# Surrogate-model predictions for materials that may not exist (not first-principles results)

Formula, Functional, γ_int [J/m2]
ErSb on GaN(000-1), ML-r2SCAN, 0.6
film of ScPd3 on Si (111), ML-r2SCAN, 0.0
TaPd3 on InAlP2(110), ML-r2SCAN, 0.5
film of Lu5Si3 on In2AsP (110), ML-r2SCAN, -0.8
Ni5Ga3 on AlGaAs2(110), ML-r2SCAN, 1.1
film of ScPd2Ga on BP (110), ML-r2SCAN, 1.3
film of Zn on AlN (000-1), ML-r2SCAN, 1.6
Re on 3C-SiC(110), ML-r2SCAN, 2.5
film of TiAl2 on ZnTe (110), ML-r2SCAN, 1.1
"film of NbRh3 on Si (001), with interfacial Zr", ML-r2SCAN, -0.9
film of Tb on InGaP2 (110), ML-r2SCAN, -3.6
ZrSi on AlGaN2(0001), ML-r2SCAN, 0.9